A fitted model's guesses for real and hypothetical materials.

Rb4ZnW2O6F6 (R-3m), (0001) facet | ML-r2SCAN meta-GGA | IP: 5.86 eV